Machine-learning estimates, not calculations

Germanium replacing silicon paired with an oxygen-on-nitrogen antisite (GeSi–ON) in sinoite (Si2N2O) was studied in ML-estimated HSE06 hybrid DFT (remark: shallow levels aren't counted), where its transition level ε(1+/1−) measured from the VBM equals 3.37 eV.
A copper interstitial paired with a hydrogen interstitial (Cu_i–H_i) in diamond (C) was studied in ML-predicted HSE06 hybrid DFT (remark: shallow levels aren't counted), where its transition level ε(0/1−) measured from the VBM equals 5.29 eV.
Silver replacing boron paired with a hydrogen interstitial (Ag_B–H_i) in h-BN (#194) was studied in ML-predicted HSE06 hybrid DFT (remark: shallow levels aren't counted), where its transition level ε(1+/0) measured from the VBM equals 0.49 eV.
Within ML-predicted HSE06 hybrid DFT, molybdenum replacing aluminum paired with strontium replacing aluminum (MoAl–SrAl) in AlAs (remark: shallow levels aren't counted) is found to have a transition level ε(1+/0) measured from the VBM of 0.62 eV.
Ca on C's site next to Ga on Si's site in 4H-SiC (P63mc) was studied in ML-HSE06 hybrid DFT (remark: shallow levels aren't counted), where its transition level ε(2−/3−) measured from the VBM equals 3.09 eV.
Within surrogate HSE06 hybrid DFT, In on Zr's site next to interstitial Na in HfZrO4 (Pc) (an ordered alloy) (remark: shallow levels aren't counted) is found to have a transition level ε(0/2−) measured from the VBM of 5.37 eV.
Within surrogate HSE06 hybrid DFT, phosphorus replacing gallium paired with yttrium replacing gallium (PGa–YGa) in GaN (remark: shallow levels aren't counted) is found to have a transition level ε(2+/0) measured from the VBM of 2.89 eV.
Within estimated HSE06 hybrid DFT, B on Hf's site next to La on Hf's site in HfSiO4 (I41/amd) (remark: shallow levels aren't counted) is found to have a transition level ε(1+/0) measured from the VBM of 0.41 eV.
Within ML-HSE06 hybrid DFT, tellurium replacing oxygen paired with a fluorine interstitial (Te_O–F_i) in α-Al2O3 (remark: shallow levels aren't counted) is found to have a transition level ε(5+/4+) measured from the VBM of 0.1 eV.
Within ML-HSE06 hybrid DFT, titanium replacing indium paired with a nitrogen interstitial (Ti_In–N_i) in bixbyite In2O3 (remark: shallow levels aren't counted) is found to have a transition level ε(2+/1+) measured from the VBM of 1.59 eV.
Within ML-estimated HSE06 hybrid DFT, carbon replacing oxygen paired with sodium replacing zinc (CO–NaZn) in ZnO (remark: shallow levels aren't counted) is found to have a transition level ε(4+/3+) measured from the VBM of 0.77 eV.
Tin replacing germanium paired with a chromium interstitial (Sn_Ge–Cr_i) in zinc-blende SiGe (ordered alloy phase) was studied in ML-HSE06 hybrid DFT (remark: shallow levels aren't counted), where its transition level ε(2+/1+) measured from the VBM equals 0.11 eV.
Within surrogate HSE06 hybrid DFT, phosphorus replacing silicon paired with a carbon interstitial (P_Si–C_i) in beta-Si3N4 (#176) (remark: shallow levels aren't counted) is found to have a transition level ε(1+/0) measured from the VBM of 2.58 eV.
Phosphorus replacing lanthanum paired with a potassium interstitial (P_La–K_i) in rhombohedral LaAlO3 (#167) was studied in ML-HSE06 hybrid DFT (remark: shallow levels aren't counted), where its transition level ε(1+/1−) measured from the VBM equals 3.91 eV.
Within ML-HSE06 hybrid DFT, Ti on Zr's site next to interstitial Co in monoclinic ZrO2 (P21/c) (remark: shallow levels aren't counted) is found to have a transition level ε(0/1−) measured from the VBM of 4.14 eV.
Within estimated HSE06 hybrid DFT, Hf on Mo's site next to Hf on Mo's site in 2H-MoS2 (P63/mmc) (remark: shallow levels aren't counted) is found to have a transition level ε(1−/2−) measured from the VBM of 0.48 eV.